Compound & Symmetry & Case & Theory & Remark & Result \\
\hline
Zn8CuSr7O16(100) surface & No. 31 & - & ML-PBEsol & - & surface energy 1.06 J/m² \\
FeSrPoO6(100) surface & No. 5 & from the bulk band edges & ML-HSE06 & - & ionization energy 6.06 eV \\
L12 CuAu3(110) surface & - & - & ML-RPBE & - & adsorption energy of H by RPBE 0.14 eV \\
Be5S3Se2 & I-4m2 & As on S's site, in the growth that favours it most & ML-r2SCAN with HSE06 band edges & further charges may be stable & formation energy with Fermi level in mid gap 0.69 eV \\
BeGe2P2 & P1 & - & ML-HSE06 & - & electronic permittivity 11.2 \\
CoAl3 & No. 166 & - & ML-r2SCAN & - & formation energy -0.25 eV per atom \\
MnBeS2 & I-42d & - & ML-HSE06 with spin-orbit coupling where it matters, averaged at 300 K, over all directions & - & mean hole mass in HSE06 1.50 mₑ \\
VHgAgO4(201) surface & No. 62 & - & ML-r2SCAN & - & ionization energy 6.40 eV \\